Estimates, from a fitted model

Table. ML-estimated static dielectric constant.
PbTi0.2Hf0.8O3 115
CuPd3I3Br3Cl2 7.7
LaY2O4F 16.7
tetragonal Sr2Si2NiO7 (P-421m, tetragonal) 8.3
ErAlSe3 11.8
SrY4O7 16.6
Eu2TiO4 32.6
La2Ti2GeO9 31.8
orthorhombic TiMgSeO6 (P21212, orthorhombic) 14.2
Li0.96Cs0.04Br 12.8
hexagonal Ga0.98B0.02N (P63mc, hexagonal) 9.9
Ca2DyNbO6 27.5
Sr5Ta2P2O15 14.2
Ba2MnGe2O7 (P-421m) 9.5
In4Ge2PbO9 21.6
Sr3HfSi2O9 11.7
dysprosium indate (DyInO3) 12.4
Ca0.89Zn0.11O 12.8
orthorhombic CsNdN2O7 (Pmc21, orthorhombic) 6.8
Cr3Bi2Te6S12 25.0
cubic BaCa3O4 (Fm-3m, cubic) 17.2
MnZn6O8 (Fm-3m) 14.8
K2Ba2NiPtF12 6.9
SrLuClO2 13.0
CoZr0.51Hf0.49O3 19.2
AgMoBiSO8 21.0
MgSe2 10.7
NdTaGeO6 24.9
Te0.95S0.05 40.9
YZn2Fe5O11 17.9
TlGe2F9 8.2
Cd4TeO7 13.4